Estimates from a network trained on simulations for possibly hypothetical materials (not calculations).

* Ag16Ba3Ga8Mg12Sb3 (No. 164): ML-DFT-r2SCAN ρ × λ (best axis) 18.8 ×10⁻¹⁶ Ω m²
* intermetallic Zr13Ti2Cu12 (No. 194): ML-DFT-r2SCAN ρ × λ (best axis) 19.3 ×10⁻¹⁶ Ω m²
* intermetallic La2IrCu3Ga4 (No. 115): ML-DFT-r2SCAN ρ × λ (best axis) 11.1 ×10⁻¹⁶ Ω m²
* intermetallic La2Fe2Sn (No. 65): ML-DFT-r2SCAN ρ × λ (best axis) 16.0 ×10⁻¹⁶ Ω m²
* intermetallic Cu6SnBi (No. 143): ML-DFT-r2SCAN ρ × λ (best axis) 13.2 ×10⁻¹⁶ Ω m²
* Hf5Cr (P-62m): ML-DFT-r2SCAN ρ × λ (best axis) 15.0 ×10⁻¹⁶ Ω m²
* HfSc2AuN (Cmcm): ML-DFT-r2SCAN ρ × λ (best axis) 15.8 ×10⁻¹⁶ Ω m²
* Bi3Te4 (bismuth telluride) (No. 65): ML-r2SCAN+rVV10 ρ × λ (best axis) 15.6 ×10⁻¹⁶ Ω m²
* Sc2Cu3Ir3B4 (scandium copper iridium boride) (No. 10): ML-DFT-r2SCAN ρ × λ (best axis) 13.4 ×10⁻¹⁶ Ω m²
* CaGe8Ru16Si8Sr7 (No. 82): ML-DFT-r2SCAN ρ × λ (best axis) 29.1 ×10⁻¹⁶ Ω m²
* BaCaPt6Sb (No. 139): ML-DFT-r2SCAN ρ × λ (best axis) 17.7 ×10⁻¹⁶ Ω m²
* Ag15PdSi4 (silver palladium silicide) (No. 123): ML-DFT-r2SCAN ρ × λ (best axis) 11.2 ×10⁻¹⁶ Ω m²